Values estimated by a neural network for materials that may not exist (not simulated directly):

- SrPbTeO6 in P-31c, (10-12) surface, from the bulk band edges: ML-DFT-r2SCAN VBM depth below vacuum 7.60 eV
- Pm-3m ScAl3(100) on P-3m1 PtS2(0001): ML-r2SCAN+rVV10 with HSE06 band edges (remark: this method failed a lab check) Schottky barrier to the conduction band 0.57 eV